Note: every value here is a machine-learned estimate of the named method's result; none was calculated or measured. Some random noise has been added.

Turning to B on the Ge sublattice at the plane of contact between amorphous Al0.8Y0.2O1.5 and Ge(001) (remark: an idealized interface; a learned potential made the glass), the surrogate r2SCAN interfacial segregation energy (energy at the preferred interface site, taking the semiconductor interior as zero) amounts to -1.32 eV.
Q: What is the surrogate r2SCAN interface segregation energy for interstitial H at the boundary between Si(001) and a film of amorphous Ta0.6Si0.4O2.3 (remark: an idealized interface; a learned potential made the glass)? A: -0.08 eV.
Checked the surrogate r2SCAN best-site segregation energy (interface minus semiconductor interior) for the W_i defect at an interface site in the Mo/Ge(001) stack (remark: an idealized interface) and got about -2.7 eV.
Turning to the P-on-Si substitution at the buried interface of PtSn2-covered Si(001) (remark: an idealized interface), the surrogate r2SCAN interface segregation energy (referenced to the dopant inside the semiconductor, negative if the best interface site attracts it) amounts to about -0.8 eV.
We report the surrogate r2SCAN segregation energy per dopant atom for substitutional B on the Si site at the Zn/Si(111) interface (remark: an idealized interface) as -0.3 eV.
Within surrogate r2SCAN, the bulk-to-interface segregation energy for the Mg/SiGe(110) heterointerface hosting B substituting for Si (remark: an idealized interface) comes to -0.1 eV.
With exchange and correlation described by surrogate r2SCAN, the segregation energy (minimum dopant energy over interface sites minus its energy within the semiconductor) for the S_i defect at the interface between Yb and Ge(110) (remark: an idealized interface) is -4.03 eV.
System: Cu at an interstitial site at the plane of contact between Pt2Ge and Si(001) (remark: an idealized interface); functional: surrogate r2SCAN; best-site segregation energy (interface minus semiconductor interior): -1.65 eV.
Property: best-site segregation energy; system: a single Cu interstitial placed at the amorphous Zr0.7La0.3O1.85-on-Si(001) interface (remark: an idealized interface; a learned potential made the glass); surrogate r2SCAN value: about -0.2 eV.
In surrogate r2SCAN, the dopant segregation energy associated with the Y/Si(110) interface with the Se-on-Si substitution (remark: an idealized interface) is -3.0 eV.
Within the surrogate r2SCAN approximation, the segregation energy (energy change on moving the dopant from inside the semiconductor to its most stable interface site) for one Ge atom in place of a host Si atom at the Si(110) face beneath a layer of ScNi2Ga (remark: an idealized interface) takes the value 0.0 eV.
The surrogate r2SCAN functional places the segregation energy (negative when the best interface site is more stable than a site inside the semiconductor) for interstitial Zn at the interface between ScGa2 and Si(001) (remark: an idealized interface) at -2.1 eV.
In this work, the interface segregation energy (referenced to the dopant inside the semiconductor, negative if the best interface site attracts it) for an interstitial Fe atom at the buried interface of NiSi2-covered Ge(110) (remark: an idealized interface) at the surrogate r2SCAN level is about -3.45 eV.
With the surrogate r2SCAN functional, the energy of segregation (dopant at the optimal interface site minus dopant in the semiconductor) for a single Al atom replacing Si placed at the amorphous Hf0.5Zr0.5O1.45N0.36-on-Si(001) interface (remark: an idealized interface; a learned potential made the glass) works out to -0.50 eV.
According to surrogate r2SCAN, the dopant segregation energy for an interstitial B atom where LaGa2 meets Si(110) (remark: an idealized interface) equals -3.33 eV.
